Task: estimate the ML-r²SCAN+rVV10 result for SnGa4Sb2O (I-4, no. 82).
Answer: Young's modulus of elasticity 73 GPa

Q: What does ML-r²SCAN give for FeLaGe (C2/m, no. 12)?
A: The F_vib including zero-point energy at 200 K is -3.2 meV atom⁻¹.